Estimates from a network trained on simulations (not first-principles results).

ML-r²SCAN gives ordered SnTe0.5S0.5 (No. 166) a DOS(EF) of 0.0080 per eV per atom.